Rough figures, taken from calculations and perturbed at random

{"formula": "monoclinic HfO2", "case": "first-neighbour pair formed by S on the O sublattice and a single Ti atom replacing Hf", "xc": "approximate HSE06", "binding energy (positive if they attract) (S_O(0) + Ti_Hf(-1) → S_O–Ti_Hf(-1)) [eV]": 0.44}
{"formula": "bixbyite Sc2O3", "case": "single N atom replacing O adjacent to N occupying one O site", "xc": "approximate HSE06", "ε(+2/+1) referenced to the valence band edge [eV]": 2.61}
{"formula": "wurtzite ZnO", "sg": "P63mc", "case": "one N atom in place of a host O atom directly beside one Mg atom in place of a host Zn atom", "xc": "approximate HSE06", "association energy for Mg_Zn(0) + N_O(-1) → Mg_Zn–N_O(-1) [eV]": -0.38}
{"formula": "w-AlN", "case": "complex of titanium on the aluminum site and zinc in place of one aluminum atom", "xc": "approximate HSE06", "remark": "at or just beyond a band edge in HSE06", "energy of the -1/-2 transition above the valence band top [eV]": 5.89}